Within ML-r²SCAN, AgCl16Cu3Ga3Li3 [P-42c] is found to have a highest piezoelectric harvester figure of merit of 0.23 GPa. Rb2Zn6Sn3Ge3N14 [Pmn21] was studied in ML-r²SCAN, where its highest piezoelectric harvester figure of merit equals 1.58 GPa. Within ML-r2SCAN+rVV10 and r2SCAN, AgCd2GaSe4 [I-42m] is found to have a highest piezoelectric harvester figure of merit of 0.86 GPa. Within ML-r2SCAN+U and HSE06, BaMgTeO6 [C2] is found to have a highest piezoelectric harvester figure of merit of 2.57 GPa. Within ML-r²SCAN, Ca5Ge5O6Se4 [Cm] is found to have a highest piezoelectric harvester figure of merit of 2.59 GPa. Within ML-r2SCAN+U and HSE06, Bi2CaMnO6 [R3] is found to have a highest piezoelectric harvester figure of merit of 38.29 GPa. Within ML-r²SCAN, Ba2GaO5Y [Ima2] is found to have a highest piezoelectric harvester figure of merit of 3.21 GPa. Within ML-r²SCAN, AlGaMgS4 [I-4] is found to have a highest piezoelectric harvester figure of merit of 1.11 GPa. Within ML-r2SCAN+rVV10 and r2SCAN, ordered Mg0.5Zn0.5Al2Te2S2 [Pnn2] is found to have a highest piezoelectric harvester figure of merit of 0.37 GPa. NiCoMgF6 [P42nm] was studied in ML-r2SCAN+U and HSE06, where its highest piezoelectric harvester figure of merit equals 0.00 GPa. Within ML-r2SCAN+U and HSE06, CrF5OZn [P1] is found to have a highest piezoelectric harvester figure of merit of 1.74 GPa. Within ML-r2SCAN+U and HSE06, BaPuO3 (barium plutonate) [P63cm] is found to have a highest piezoelectric harvester figure of merit of 1.49 GPa. Within ML-r²SCAN, AcMg2CrO6 [R3] is found to have a highest piezoelectric harvester figure of merit of 7.66 GPa. BaGaO5Sr2 [Ima2] was studied in ML-r2SCAN+U and HSE06, where its highest piezoelectric harvester figure of merit equals 1.90 GPa. C2CaO10V2 [P3c1] was studied in ML-r2SCAN+U and HSE06, where its highest piezoelectric harvester figure of merit equals 2.30 GPa. Cl24Cs4Ge2Ta6Tl [P1] was studied in ML-r2SCAN+rVV10 and r2SCAN, where its highest piezoelectric harvester figure of merit equals 0.32 GPa.